{"compound": "Ta₂O₅-ZrO₂-Y₂O₃ glass (34.5 mol% Ta₂O₅ and 6.3 mol% Y₂O₃, balance ZrO₂)", "method": "ML-r²SCAN+rVV10", "remark": "a learned potential made the glass", "E [GPa]": 113}
{"compound": "Ga₂O₃-La₂O₃-ZrO₂ glass (25.6 mol% Ga₂O₃ and 24.8 mol% La₂O₃, balance ZrO₂)", "method": "ML-r²SCAN+rVV10", "remark": "a learned potential made the glass", "E [GPa]": 103}
{"compound": "Si₀.₃₇N₀.₃₁H₀.₂₂C₀.₁ glass (ρ = 2.278 g/cm³)", "method": "ML-r²SCAN+rVV10", "remark": "a learned potential made the glass", "E [GPa]": 138}
{"compound": "Ta₂O₅-Al₂O₃-La₂O₃ glass (32 mol% Al₂O₃ and 26 mol% La₂O₃, balance Ta₂O₅)", "method": "ML-r²SCAN+rVV10", "remark": "a learned potential made the glass", "E [GPa]": 98}
{"compound": "amorphous Al93Ta7 oxynitride with 28% N", "method": "ML-r²SCAN+rVV10", "remark": "a learned potential made the glass", "E [GPa]": 180}
{"compound": "Al₂O₃-HfO₂-La₂O₃ glass (41 mol% Al₂O₃ and 2.9 mol% La₂O₃, balance HfO₂)", "method": "ML-r²SCAN+rVV10", "remark": "a learned potential made the glass", "E [GPa]": 148}
{"compound": "Hf₃₉As₃₃Te₂₈ glass", "method": "ML-r²SCAN+rVV10", "remark": "a learned potential made the glass", "E [GPa]": 56}
{"compound": "In₂O₃-ZnO-HfO₂ glass (39.9 mol% In₂O₃ and 12.6 mol% HfO₂, balance ZnO)", "method": "ML-r²SCAN+rVV10", "remark": "a learned potential made the glass", "E [GPa]": 107}
{"compound": "amorphous Hf84Co16 oxynitride with 30% N", "method": "ML-r²SCAN+rVV10", "remark": "a learned potential made the glass", "E [GPa]": 156}
{"compound": "amorphous Sb30Si14Bi33S23", "method": "ML-r²SCAN+rVV10", "remark": "a learned potential made the glass", "E [GPa]": 28.5}
{"compound": "MgO/Ga₂O₃-doped SnO₂ glass (16.8 mol% MgO and 4.7 mol% Ga₂O₃)", "method": "ML-r²SCAN+rVV10", "remark": "a learned potential made the glass", "E [GPa]": 130}
{"compound": "As₄₃S₂₆Te₂₅Se₆ glass", "method": "ML-r²SCAN+rVV10", "remark": "a learned potential made the glass", "E [GPa]": 17.5}